Estimated by a model fitted to DFT

diamond cubic Si, pair made of Cl in an interstitial position and vanadium in an interstitial position
functional: ML-estimated HSE06
remark: shallow levels aren't counted
(+/0) CTL above the VBM: 0.73 eV

HfO2 in Pca21, W at a Hf site beside a Cu atom occupying a Hf site
functional: estimated HSE06
remark: shallow levels aren't counted
thermodynamic charge transition level (-4/-6) from the valence band: 5.55 eV

4H-SiC in P63mc, As on Si's site next to Mg on Si's site
functional: ML-HSE06
energy gain upon As_Si(+1) + Mg_Si(0) → As_Si–Mg_Si(+1): 0.17 eV

ZrO2 in P21/c, vacancy-mediated As_O (V_O partner) carrying total charge -1, monoclinic
functional: ML-HSE06
activation energy for migration: 3 eV

wurtzite GaN, extra, interstitial Cr atom beside P at a Ga site
functional: ML-estimated HSE06
charge-neutral pair binding energy: 1.65 eV

α-Al2O3, C_Al-Li_Al complex
functional: ML-HSE06
remark: shallow levels aren't counted
+3/+2 level relative to the VBM: 0.19 eV

2H-AlN, Sr on Al's site next to Zn on Al's site
functional: estimated HSE06
remark: shallow levels aren't counted
transition level above valence band (-1/-2): 2.1 eV

crystalline InGaZnO4, with Ga and Zn ordered in rows, complex of an interstitial K atom and Si occupying one Ga site at nearest-neighbour separation
functional: ML-estimated HSE06
binding energy (positive if they attract) (between neutral defects): -0.24 eV